CaS(100) (Fm$\bar{3}$m) with a RuAl(110) (Pm$\bar{3}$m) overlayer | ML-r²SCAN+rVV10 (remark: this method failed a lab check) | work of interfacial separation 1.2 J m-2
GeO$_2$(100) (P4$_2$/mnm) with a ZrN(100) (Fm$\bar{3}$m) overlayer | ML-r²SCAN+rVV10 (remark: this method failed a lab check) | work of interfacial separation 2.3 J m-2
I-42d CuAlS2(101) on Cmcm CaPtO3(110) | ML-r²SCAN+rVV10 (remark: this method failed a lab check) | work of interfacial separation 2.0 J m-2
Ca$_3$AsN(100) (Pnma) with an In(101) (I4/mmm) overlayer | ML-r²SCAN+rVV10 (remark: this method failed a lab check) | work of interfacial separation 1.2 J m-2
LaVO$_4$(010) (P2$_1$/c) with a K$_2$Te(110) (Fm$\bar{3}$m) overlayer | ML-r²SCAN+rVV10 (remark: this method failed a lab check) | work of interfacial separation 0.6 J m-2
SrTiO$_3$(100) (Pm$\bar{3}$m) with a Ti$_2$AlC(0001) (P6$_3$/mmc) overlayer | ML-r²SCAN+rVV10 (remark: this method failed a lab check) | work of interfacial separation 3.2 J m-2
GaSe(0001) (P$\bar{6}$m2) with a SrTiO$_3$(110) (Pm$\bar{3}$m) overlayer | ML-r²SCAN+rVV10 (remark: this method failed a lab check) | work of interfacial separation 0.3 J m-2
MoSe$_2$(0001) (P6$_3$/mmc) with a La$_3$TaO$_7$(110) (Cmcm) overlayer | ML-r²SCAN+rVV10 (remark: this method failed a lab check) | work of interfacial separation 0.4 J m-2
YOF(0001) (R$\bar{3}$m) with a NbB$_2$(10$\bar{1}$1) (P6/mmm) overlayer | ML-r²SCAN+rVV10 (remark: this method failed a lab check) | work of interfacial separation 0.5 J m-2
ZnS(100) (F$\bar{4}$3m) with a Fe$_2$O$_3$(0001) (R$\bar{3}$c) overlayer | ML-r²SCAN+rVV10 (remark: this method failed a lab check) | work of interfacial separation 1.4 J m-2
Pm-3n V3Sn(100) on C2/c SrAl4O7(100) | ML-r²SCAN+rVV10 (remark: this method failed a lab check) | work of interfacial separation 1.6 J m-2
Fm-3m KBr(100) on Pca21 ZrO2(110), fit 2 | ML-r²SCAN+rVV10 (remark: this method failed a lab check) | work of interfacial separation 0.6 J m-2